Estimates, from a fitted model

# ML-estimated ΔH_f [eV/at.]; ML-estimated volume per atom [Å^3]; ML-estimated Debye temperature [kelvin]
Ir$_2$Pb$_9$ = -0.03, 26.5, 131
tetragonal FeI [P4$_2$/ncm, tetragonal] = -0.26, 27.0, 142
CeBrO = -3.29, 21.3, 254
MgN = -0.69, 11.30, 710
H$_4$NaPr = -0.52, 12.66, 375
TiSiNi$_2$ = -0.66, 12.09, 373
Y$_2$ZrO$_5$ = -3.90, 13.73, 515
MnPr$_2$O$_4$ = -3.24, 14.03, 385
S3Ge = -0.35, 24.6, 217
Pd2Mn = -0.35, 14.94, 306
GdCr$_5$O$_8$ = -2.55, 10.51, 552
Eu$_2$Lu = -0.08, 41.9, 127
hafnium pyroarsenate (HfAs$_2$O$_7$) = -2.18, 14.56, 398
AlMoSi = -0.44, 14.27, 591
NaTaCu$_6$ = 0.07, 14.22, 266
calcium selenite (CaSeO$_3$) = -2.12, 14.19, 381
tetragonal ScIO [P4/nmm, tetragonal] = -2.82, 22.4, 248
CeSn$_2$O$_6$ = -2.53, 12.89, 454
SiPbSeO$_6$ = -1.67, 12.63, 394
K$_6$Zn$_2$RuBr$_{14}$ = -1.44, 31.9, 139
MnCu$_5$ = 0.01, 12.44, 334
BaGa$_2$F$_8$ = -3.30, 13.05, 325
BaTb2Se4 = -2.23, 28.4, 222
samarium oxyfluoride (SmOF) = -4.18, 14.15, 395